formula & space group & functional & mean lattice thermal conductivity with one isotope of each element at 300 K by the Boltzmann equation in r2SCAN [W/(m K)] \\
\hline
Sr$_{2}$TeS & R$\bar{3}$m & ML-r2SCAN+rVV10 & 5.0 \\